Surrogate-model predictions

* Pnma YF3(010) on F-43m InSb(100): ML-estimated r²SCAN+rVV10 ideal work of separation (W$_{sep}$) 0.3 J/m2
* trigonal PtSe$_{2}$(0001) deposited on fcc Ag(111): ML-estimated r²SCAN+rVV10 ideal work of separation (W$_{sep}$) 1 J/m2
* trigonal Ti$_{6}$O(10$\bar{1}$0) deposited on trigonal Ti$_{3}$O(10$\bar{1}$0): ML-estimated r²SCAN+rVV10 ideal work of separation (W$_{sep}$) 4.9 J/m2
* monoclinic CuAl(001) deposited on cubic MgAl$_{2}$O$_{4}$(110): ML-estimated r²SCAN+rVV10 (remark: this method failed a lab check: work of separation) ideal work of separation (W$_{sep}$) 1.6 J/m2
* C15 HfMo$_{2}$(110) deposited on tetragonal CuInS$_{2}$(110): ML-estimated r²SCAN+rVV10 (remark: this method failed a lab check: work of separation) ideal work of separation (W$_{sep}$) 3.2 J/m2
* film of Ga(010) on PdCoO$_{2}$(01$\bar{1}$2): ML-estimated r²SCAN+rVV10 (remark: this method has passed no lab check, and failed one on pairs that react) separation work 2.2 J/m2
* fcc Cu(110) deposited on cubic Nb$_{3}$Ge(100): ML-estimated r²SCAN+rVV10 ideal work of separation (W$_{sep}$) 3.6 J/m2
* film of Be(0001) on LaScO$_{3}$(010): ML-estimated r²SCAN+rVV10 (remark: this method failed a lab check: a work of adhesion's change between two substrates) separation work 0.9 J/m2
* tetragonal MgSiAs$_{2}$(110) deposited on hexagonal MnTe(10$\bar{1}$0): ML-estimated r²SCAN+rVV10 ideal work of separation (W$_{sep}$) 0.6 J/m2
* cementite-type Cr$_{3}$C(010) deposited on rhombohedral NaRhO$_{2}$(0001): ML-estimated r²SCAN+rVV10 (remark: this method failed a lab check: work of separation) ideal work of separation (W$_{sep}$) 1.1 J/m2
* orthorhombic Ru$_{5}$Si$_{3}$(010) deposited on fcc Co(111): ML-estimated r²SCAN+rVV10 ideal work of separation (W$_{sep}$) 4 J/m2
* RbLaS2 (10-11) (R-3m) on top of RbHoSe2 (10-11) (R-3m): ML-estimated r²SCAN+rVV10 ideal work of separation (W$_{sep}$) 1 J/m2
* cubic VN(100) deposited on orthorhombic SrSn(111): ML-estimated r²SCAN+rVV10 ideal work of separation (W$_{sep}$) 1 J/m2
* I4/mmm Pt2Si(100) on Pm-3n Mo3Ge(110): ML-estimated r²SCAN+rVV10 ideal work of separation (W$_{sep}$) 4.3 J/m2
* Fm-3m Ag(111) on P42/mnm CrO2(101): ML-estimated r²SCAN+rVV10 ideal work of separation (W$_{sep}$) 1.4 J/m2
* rutile RuO$_{2}$(110) deposited on chalcopyrite CuInTe$_{2}$(001): ML-estimated r²SCAN+rVV10 (remark: this method failed a lab check: work of separation) ideal work of separation (W$_{sep}$) 1.1 J/m2
* Fddd TiGe2(010) on P42/mnm CoGa3(111): ML-estimated r²SCAN+rVV10 ideal work of separation (W$_{sep}$) 2.1 J/m2
* P-3m1 ZrTe2(0001) on Pmn21 Ag3PSe4(010): ML-estimated r²SCAN+rVV10 (remark: this method failed a lab check: work of separation) ideal work of separation (W$_{sep}$) 0.3 J/m2
* bcc Ta(100) deposited on cubic K$_{2}$O(111): ML-estimated r²SCAN+rVV10 (remark: this method failed a lab check: work of separation) ideal work of separation (W$_{sep}$) 0.5 J/m2
* R-3m LiPb(11-20) on I4/mcm Nb5Si3(110): ML-estimated r²SCAN+rVV10 ideal work of separation (W$_{sep}$) 2.2 J/m2
* bcc Ta(100) deposited on cubic ScPtSb(110): ML-estimated r²SCAN+rVV10 (remark: this method failed a lab check: work of separation) ideal work of separation (W$_{sep}$) 2.7 J/m2
* Fm-3m Au(111) on P213 RhSi(100): ML-estimated r²SCAN+rVV10 ideal work of separation (W$_{sep}$) 2.3 J/m2
* Pm-3m Sc3InN(110) on Fm-3m LiBr(110): ML-estimated r²SCAN+rVV10 (remark: this method failed a lab check: work of separation) ideal work of separation (W$_{sep}$) 0.8 J/m2
* cubic La(100) deposited on tetragonal Mo$_{2}$B(001): ML-estimated r²SCAN+rVV10 ideal work of separation (W$_{sep}$) 3 J/m2